Estimated by a model fitted to DFT

According to ML-r2SCAN, interstitial Nb atoms in charge state +1 in SiC in P63mc (4H) has a migration enthalpy of 2.73 eV.